Pd₁₂Pt₆Sn in R3̄, no. 148; ML-r2SCAN; absorption cross section per unit volume of a small sphere in water from 400 to 700 nm 15.2 μm²/μm³